Estimated by a model fitted to DFT

[estimated r²SCAN+rVV10] PbFCl-type LaSF (101)/orthorhombic AgCuS (110): separation work = 0.95 J/m^2
[estimated r²SCAN+rVV10] TiAl3-type NbGa3 (001)/cubic AlP (100) (remark: this method failed a lab check: work of separation): separation work = 2.41 J/m^2
[estimated r²SCAN+rVV10] α-Ti3SiC2 (0001)/cubic ScPt (111): separation work = 3.72 J/m^2
[estimated r²SCAN+rVV10] AgMg(110) on Ta3N5(110) (pseudobrookite structure) (remark: this method failed its lab check): ideal work of separation (W_sep) = 1.34 J/m^2
[estimated r²SCAN+rVV10] tetragonal Hf3Te2 (001)/fcc Cu (110): separation work = 1.08 J/m^2
[estimated r²SCAN+rVV10] delafossite PtCoO2 (0001)/rhombohedral KPrS2 (0001) (remark: this method failed a lab check: work of separation): separation work = 1.22 J/m^2
[estimated r²SCAN+rVV10] orthorhombic ZnSb (010)/tetragonal LaOCl (001): separation work = 0.18 J/m^2
[estimated r²SCAN+rVV10] P21/m NbSe3(10-1) on I-42d AgAlSe2(101) (remark: this method failed a lab check: work of separation): separation work = 0.32 J/m^2
[estimated r²SCAN+rVV10] La (001)/X1 oxyorthosilicate-type La2SiO5 (−101) interface (remark: this method failed a lab check: a work of adhesion's change between two substrates): ideal work of separation (W_sep) = 1.08 J/m^2
[estimated r²SCAN+rVV10] P63/mmc Ti2GaC(0001) on R-3c Ga2O3(01-12) (remark: this method failed a lab check: work of separation): separation work = 4.28 J/m^2
[estimated r²SCAN+rVV10] orthorhombic ScGe (111)/hexagonal Hf (0001): separation work = 3.12 J/m^2
[estimated r²SCAN+rVV10] cubic TiIr3 (100)/orthorhombic Sb2S3 (100) (remark: this method failed a lab check: work of separation): separation work = 2.64 J/m^2
[estimated r²SCAN+rVV10] C49 ZrSi2 (021)/FeB-type TiB (001): separation work = 3.43 J/m^2
[estimated r²SCAN+rVV10] AlB2-type ThNi2 (0001)/cubic SrO (100) (remark: this method failed a lab check: work of separation): separation work = 1.28 J/m^2
[estimated r²SCAN+rVV10] P63/mmc YSF(10-10) on P-3m1 CaMg2As2(10-11): separation work = 0.63 J/m^2
[estimated r²SCAN+rVV10] β-Ta2N (11-2-1)/body-centered cubic Na (100): separation work = 1.11 J/m^2
[estimated r²SCAN+rVV10] Cmcm YGe(001) on Im-3m V(111): separation work = 2.93 J/m^2
[estimated r²SCAN+rVV10] Zr(0001) on Al2SiO5(001) (andalusite structure) (remark: this method failed a lab check: a work of adhesion's change between two substrates): ideal work of separation (W_sep) = 2.02 J/m^2
[estimated r²SCAN+rVV10] 3C-Ag (111)/monoclinic BiVO4 (110) (remark: this method failed a lab check: work of separation): separation work = 0.68 J/m^2
[estimated r²SCAN+rVV10] cubic TiN (100)/cubic ZnSe2 (110) (remark: this method failed a lab check: work of separation): separation work = 1 J/m^2
[estimated r²SCAN+rVV10] cubic ZrRu (100)/CrSi2-type NbGe2 (10-10): separation work = 3.98 J/m^2
[estimated r²SCAN+rVV10] hexagonal NiAs (10-10)/cubic CsBr (110) (remark: this method failed a lab check: work of separation): separation work = 0.3 J/m^2
[estimated r²SCAN+rVV10] cubic ZnS (110)/loellingite FeAs2 (010): separation work = 1.1 J/m^2
[estimated r²SCAN+rVV10] Pm-3m SmRh(110) on Fm-3m RbBr(100) (remark: this method failed a lab check: work of separation): separation work = 0.5 J/m^2
[estimated r²SCAN+rVV10] hexagonal Be (0001)/rhombohedral CdCl2 (0001) (remark: this method failed a lab check: work of separation): separation work = 0.14 J/m^2
[estimated r²SCAN+rVV10] cubic LaMg2 (110)/tetragonal TaAs (001): separation work = 3.16 J/m^2
[estimated r²SCAN+rVV10] cubic Laves phase MgCu2 (110)/hexagonal Co (0001): separation work = 2.96 J/m^2
[estimated r²SCAN+rVV10] body-centered cubic Ta (110)/tetragonal Pt3Ge (211): separation work = 5.11 J/m^2
[estimated r²SCAN+rVV10] hexagonal close-packed Os (10-10)/orthorhombic PdGe (111): separation work = 3.95 J/m^2
[estimated r²SCAN+rVV10] B1 HoS (100)/cubic Cu3VS4 (100) (remark: this method failed a lab check: work of separation): separation work = 1.21 J/m^2
[estimated r²SCAN+rVV10] hexagonal Cd (0001)/rhombohedral Ba3As2O8 (0001) (remark: this method failed a lab check: work of separation): separation work = 0.49 J/m^2
[estimated r²SCAN+rVV10] SiC (111)B (F-43m)/orthorhombic AlGaN2 (010) [wurtzite (10-10)]: separation work = 3 J/m^2